Predictions of a model fitted to DFT for known or invented materials (not first-principles results):

ML-r2SCAN+rVV10 run on monoclinic Y6SbTe5 [C2/m] finished: compression modulus = 66 GPa